Estimated by a model fitted to DFT

[estimated HSE06] HfZrO4 in Pc, nearest-neighbour pair of one Cu atom in place of a host Zr atom and the Ag-on-Zr substitution, an ordered alloy (remark: shallow levels aren't counted): -5/-6 level relative to the VBM = 3.6 eV
[ML-predicted HSE06] monoclinic ZrO2 in P21/c, C_Zr-V_Zr pair (remark: shallow levels aren't counted): ε(0/-1) above the valence band maximum = 1.8 eV